{"compound": "monoclinic Ni2Nb6Te3S12", "space_group": "Cm, No. 8", "method": "ML-r2SCAN+rVV10", "remark": "without LO-TO splitting", "ω_max(Γ) [cm-1]": 411}
{"compound": "hexagonal Al3IrSc2", "space_group": "P6_3/mmc, No. 194", "method": "ML-r2SCAN", "shear modulus G [GPa]": 88}
{"compound": "(1 0 0) orthorhombic AlMg surface", "space_group": "Pmma, No. 51", "method": "ML-r2SCAN", "WF [eV]": 3.91}
{"compound": "Ca3Hg3Sb4", "space_group": "P-3", "system": "Ca migration by the vacancy mechanism, charge: 2, path: the easiest", "method": "ML-HSE06 on a learned potential's paths", "migration barrier [eV]": 1.10}
{"compound": "K2Li3Ta3Mo2Cl30", "space_group": "Cmcm", "method": "ML-r2SCAN+U+rVV10", "estimated band gap [eV]": 1.22}
{"compound": "(1 1 -1) triclinic MgSO3·5H2O surface", "space_group": "P-1, No. 2", "system": "from the bulk band edges", "method": "ML-HSE06", "valence band maximum below the vacuum level [eV]": 7.77}
{"compound": "tetragonal ScLiGeS3", "space_group": "I-4, No. 82", "method": "ML-HSE06", "estimated band gap [eV]": 1.77}
{"compound": "glassy Si24.3Sc6.3Y4.6O64.9", "method": "ML-r2SCAN", "remark": "a learned potential made the glass", "estimated electronic band gap taking tail states into account [eV]": 4.53}
{"compound": "monoclinic rubidium tungstate", "space_group": "C2/m, No. 12", "system": "Sr incorporated on the Rb sublattice (Sr_Rb), in the growth that favours it most", "method": "ML-r2SCAN with HSE06 band edges", "remark": "further charges may be stable", "energy of defect formation with the Fermi level at the gap centre [eV]": -0.86}
{"compound": "Tl (10-10)/BiOCl monolayer", "method": "ML-r2SCAN+rVV10", "unrelaxed W_sep [J/m^2]": 0.30}
{"compound": "orthorhombic RaPbB2O6", "space_group": "Imm2, No. 44", "method": "ML-r2SCAN", "estimated band gap [eV]": 1.69}
{"compound": "glassy germanium-antimony-sulfur (12 at.% Ge, 53 at.% Sb and 35 at.% S)", "method": "ML-r2SCAN", "remark": "a learned potential made the glass", "static dielectric constant ε_0": 28.4}